{"formula": "melt-quenched amorphous SiYOxNy (Si:Y = 56:44, O:N = 93:7)", "xc": "ML-r2SCAN meta-GGA", "remark": "a learned potential made the glass", "formation energy [eV per atom]": -3.2}
{"formula": "melt-quenched amorphous SiAlOxNy (Si:Al = 63:37, O:N = 88:12)", "xc": "ML-r2SCAN meta-GGA", "remark": "a learned potential made the glass", "formation energy [eV per atom]": -2.7}
{"formula": "amorphous Y49Se45Sr6 oxide", "xc": "ML-r2SCAN meta-GGA", "remark": "a learned potential made the glass", "formation energy [eV per atom]": -2.6}
{"formula": "amorphous Si64La31Y5 oxynitride with 36% N", "xc": "ML-r2SCAN meta-GGA", "remark": "a learned potential made the glass", "formation energy [eV per atom]": -2.5}
{"formula": "melt-quenched amorphous Sr0.5Si0.36Ti0.14O1.5", "xc": "ML-r2SCAN meta-GGA", "remark": "a learned potential made the glass", "formation energy [eV per atom]": -3.2}
{"formula": "amorphous Si73La16Al11 oxide", "xc": "ML-r2SCAN meta-GGA", "remark": "a learned potential made the glass", "formation energy [eV per atom]": -3.1}
{"formula": "melt-quenched amorphous Al0.58Ge0.42O1.71", "xc": "ML-r2SCAN meta-GGA", "remark": "a learned potential made the glass", "formation energy [eV per atom]": -2.7}
{"formula": "melt-quenched amorphous Al0.4Sr0.33Ta0.27O1.605", "xc": "ML-r2SCAN meta-GGA", "remark": "a learned potential made the glass", "formation energy [eV per atom]": -3.2}
{"formula": "amorphous Si62Al32Sc6 oxide", "xc": "ML-r2SCAN meta-GGA", "remark": "a learned potential made the glass", "formation energy [eV per atom]": -3.0}
{"formula": "melt-quenched amorphous Al0.09Ge0.49As0.12Se0.3", "xc": "ML-r2SCAN+D3", "remark": "a learned potential made the glass", "formation energy [eV per atom]": -0.2}
{"formula": "melt-quenched amorphous Al0.12Ge0.42Sb0.05Te0.15Se0.26", "xc": "ML-r2SCAN+D3", "remark": "a learned potential made the glass", "formation energy [eV per atom]": -0.2}
{"formula": "amorphous As54Y32Al14 oxynitride with 40% N", "xc": "ML-r2SCAN meta-GGA", "remark": "a learned potential made the glass", "formation energy [eV per atom]": -2.0}